Approximate values from a learned model for real and hypothetical materials (not simulated directly):

[ML-DFT (r2SCAN)] Sc2AuZn3 in Fmmm: plasma energy = 4.56 eV
[ML-DFT (r2SCAN)] ZrRh4Fe3 in R-3m: plasma energy = 3.28 eV
[ML-DFT (r2SCAN)] TaW2Au in P4/nmm: plasma energy = 4.31 eV
[ML-DFT (r2SCAN)] La3AuCr2 in P4/mmm: plasma energy = 3.20 eV